Surrogate-model predictions

## monoclinic SrBi2O4 (100) covered by tetragonal Ti5Si4 (100)
surrogate r2SCAN+rVV10 results
remark: this method failed a lab check: work of separation
work of separation: 1.25 J m-2